Approximate values from a learned model for materials that may not exist.

At the ML-r²SCAN level, rhombohedral Lu2Co9B18 in R3c, #161 shows an elastic constant C12 of 136 GPa.

According to ML-r²SCAN, hexagonal ordered Ti2Sn0.5Si0.5C in P-6m2, #187 has an imaginary permittivity ε″ at 633 nm of 18.4.

According to ML-r2SCAN shifted to the HSE06 gap, triclinic UGaAg2PS4 in P1, #1 has a refractive index n in the crystallographic c direction at λ = 589 nm of 3.11.

According to ML-r2SCAN+U and HSE06, K2UF6 in P-62m has a maximum thickness-shear-mode (TSM) coupling coefficient k² of 5.9 %.

At the ML-r2SCAN+U+rVV10 level, TiCr2PdF12 in R3 shows a VB1–VB2 splitting in the spin channel of the VBM of 0.033 eV.

At the ML-r2SCAN shifted to the HSE06 gap level, tetragonal Cu2Te2O5Br2 in P-4, #81 shows an energy at which direct absorption first reaches 10 per micrometre of 3.22 eV.

At the ML-r²SCAN level, rhombohedral Ba3Y6Mn6SnPt2 in R-3m, #166 shows a highest lattice vibrational frequency of 210 cm⁻¹.

At the ML-r2SCAN+rVV10 level, orthorhombic CaYO2(O2) in P2_12_12, #18 shows a net magnetic moment μ of 0.076 μB/atom.

According to ML-r²SCAN, orthorhombic HfPt2Au in Pmmn, #59 has an elastic constant C12 of 146 GPa.

At the ML-r²SCAN level, orthorhombic Fe3Au2Al2 in Immm, #71 shows a Ranganathan–Ostoja-Starzewski anisotropy index of 3.0.

According to ML-r²SCAN, orthorhombic MgMn3ZnFe6 in Fddd, #70 has a free-carrier plasma energy without interband screening of 2.94 eV.

According to ML-r2SCAN+U, rhombohedral CrSbO2 in R-3m, #166 has an energy of formation including the spin-orbit interaction of -1.69 eV/atom.

At the ML-r2SCAN+rVV10 level, Fr2AgPS4 in P-1 (at 300 K) shows a lattice thermal conductivity (k_L) of 0.44 W/(m·K).

According to ML-r2SCAN shifted to the HSE06 gap, monoclinic RuSbO4 in P2_1/c, #14 has a n(0) of 2.52.

According to ML-r²SCAN, a (001)-oriented surface of monoclinic Ba2TmTaO6 in P2_1/c, #14 (from the bulk band edges) (remark: 4f levels left out) has an electron affinity of 0.53 eV.

According to ML-r²SCAN, orthorhombic Ni2IrS2 in Ibam, #72 has an avg. Im ε_inter for λ from 800 to 2500 nm of 37.8.